Approximate values from a learned model for known or invented materials (not simulated directly)

compound	theory	remark	ΔE_v (first layer relative to the second layer) [eV]
PbSnO3/SrHf0.75Sn0.25O3 heterostructure, (001) orientation, at the in-plane lattice constant of Ca0.5Pb0.5HfO3	an ML model of a dielectric-dependent hybrid + spin-orbit coupling	this method failed a lab check	1.08
BaZr0.25Ti0.75O3/Ba0.5Sr0.5HfO3 heterostructure, (001) orientation, at the in-plane lattice constant of Ba0.5Ca0.5HfO3	an ML model of a dielectric-dependent hybrid + spin-orbit coupling	this method failed a lab check	0.62
β-Al1.5Ga0.5O3/β-Al0.75In0.25GaO3 heterostructure, (001) orientation, at the in-plane lattice constant of β-Ga2O3	an ML model of a dielectric-dependent hybrid + spin-orbit coupling	this method failed a lab check	-0.24
BaSnO3/K0.5Na0.5SbO3 heterostructure, (001) orientation, at the in-plane lattice constant of PrScO3	an ML model of a dielectric-dependent hybrid + spin-orbit coupling	this method failed a lab check	-0.15
KTaO3/La0.5Y0.5Ga0.5Sc0.5O3 heterostructure, (001) orientation, at the in-plane lattice constant of BaTiO3	an ML model of a dielectric-dependent hybrid + spin-orbit coupling	this method failed a lab check	-0.03
SrHfO3/KTaO3 heterostructure, (001) orientation, at the in-plane lattice constant of SrHfO3	an ML model of a dielectric-dependent hybrid + spin-orbit coupling	this method failed a lab check	-0.52
PbTiO3/KTa0.75Sb0.25O3 heterostructure, (001) orientation, at the in-plane lattice constant of GdScO3	an ML model of a dielectric-dependent hybrid + spin-orbit coupling	this method failed a lab check	1.45
LaAl0.75Y0.25O3/AgTaO3 heterostructure, (001) orientation, at the in-plane lattice constant of SrTiO3	an ML model of a dielectric-dependent hybrid + spin-orbit coupling	this method failed a lab check	-0.68
Sr0.5Pb0.5Sn0.5Ti0.5O3/SrHfO3 heterostructure, (001) orientation, at the in-plane lattice constant of BiAl0.25Sc0.75O3	an ML model of a dielectric-dependent hybrid + spin-orbit coupling	this method failed a lab check	1.19
BaHf0.75Ti0.25O3/Ba0.5Pb0.5Sn0.5Ti0.5O3 heterostructure, (001) orientation, at the in-plane lattice constant of BaHf0.75Ti0.25O3	an ML model of a dielectric-dependent hybrid + spin-orbit coupling	this method failed a lab check	-0.45
PbTi0.25Ge0.75O3/CaHfO3 heterostructure, (001) orientation, at the in-plane lattice constant of LSAT	an ML model of a dielectric-dependent hybrid + spin-orbit coupling	this method failed a lab check	1.13
KNb0.25Sb0.75O3/LaScO3 heterostructure, (001) orientation, at the in-plane lattice constant of KTaO3	an ML model of a dielectric-dependent hybrid + spin-orbit coupling	this method failed a lab check	-0.55
LaScO3/Ba0.5Ca0.5HfO3 heterostructure, (001) orientation, at the in-plane lattice constant of NdGaO3	an ML model of a dielectric-dependent hybrid + spin-orbit coupling	this method failed a lab check	0.53
K0.5Ag0.5TaO3/Ca0.5Pb0.5SnO3 heterostructure, (001) orientation, at the in-plane lattice constant of Ba0.5Pb0.5Hf0.25Ti0.75O3	an ML model of a dielectric-dependent hybrid + spin-orbit coupling	this method failed a lab check	-0.55
BiScSe3/LaLuO3 heterostructure, (001) orientation, at the in-plane lattice constant of LaInO3	an ML model of a dielectric-dependent hybrid + spin-orbit coupling	this method failed a lab check	0.24
YAl0.5Sc0.5O3/BaZr0.5Sn0.5O3 on KNb0.5Sb0.5O3(001)	an ML model of a dielectric-dependent hybrid + spin-orbit coupling	this method failed a lab check	0.51
SrTiO3/PbHf0.75Sn0.25O3 on LaInO3(001)	an ML model of a dielectric-dependent hybrid + spin-orbit coupling	this method failed a lab check	-0.26
KNbO3/Ba0.5Pb0.5TiO3 heterostructure, (001) orientation, at the in-plane lattice constant of Sr0.5Pb0.5SnO3	an ML model of a dielectric-dependent hybrid + spin-orbit coupling	this method failed a lab check	-0.47
SrZrO3/YInO3 on Sr0.5Pb0.5Hf0.5Sn0.5O3(001)	an ML model of a dielectric-dependent hybrid + spin-orbit coupling	this method failed a lab check	-0.69
β-In0.25Ga1.75O3/β-ScGaO3 heterostructure, (010) orientation, at the in-plane lattice constant of β-Ga2O3	an ML model of a dielectric-dependent hybrid + spin-orbit coupling	this method failed a lab check	-0.15
BaSn0.5Ge0.5O3/KTaO3 heterostructure, (001) orientation, at the in-plane lattice constant of BaSn0.5Ge0.5O3	an ML model of a dielectric-dependent hybrid + spin-orbit coupling	this method failed a lab check	0.07
Sr0.5Pb0.5HfO3/Sr0.5Pb0.5SnO3 heterostructure, (001) orientation, at the in-plane lattice constant of LaScO3	an ML model of a dielectric-dependent hybrid + spin-orbit coupling	this method failed a lab check	0.39
Ca0.5Pb0.5HfO3/K0.5Ag0.5TaO3 heterostructure, (001) orientation, at the in-plane lattice constant of BiScO3	an ML model of a dielectric-dependent hybrid + spin-orbit coupling	this method failed a lab check	0.82
β-In0.25Ga1.75O3/β-AlGaO3 heterostructure, (−201) orientation, at the in-plane lattice constant of β-Al0.5In0.25Ga1.25O3	an ML model of a dielectric-dependent hybrid + spin-orbit coupling	this method failed a lab check	0.27